Surrogate-model predictions for real and hypothetical materials

ML-r2SCAN gives ZnPtSb [Pnma, orthorhombic] a reflectance at the dip of 43.6 %.
ML-r2SCAN predicts that Sr8YP3Pt26 [P-6m2] has a reflectance at the dip of 49.0 %.